Approximate values from a learned model for known or invented materials (not simulated directly):

| Formula | Space group | Case | Theory | Isotopically pure lattice thermal conductivity [W/(m K)] |
|---|---|---|---|---|
| Mg3ScIrO6 | R-3c | at 300 K | ML-r2SCAN | 5.3 |
| Ba7CdH8Cl8 | No. 129 | at 300 K | ML-r2SCAN+rVV10 | 1.83 |
| Rb8Fe4Te5Se5 | No. 14 | at 300 K | ML-r2SCAN+U | 0.36 |
| LaAgMo2O8 (silver lanthanum double molybdate) | No. 82 | at 300 K | ML-r2SCAN | 1.60 |